Surrogate-model predictions

compound & method & remark & separation work [J m⁻²] \\
\hline
rhombohedral TlBiTe$_{2}$ (0001) covered by rhombohedral Sr$_{2}$NBr (0001) & ML-estimated r²SCAN+rVV10 & - & 0.21 \\
monoclinic BiVO$_{4}$ (010) covered by tetragonal ZrSiS (001) & ML-estimated r²SCAN+rVV10 & this method failed a lab check: work of separation & 1.11 \\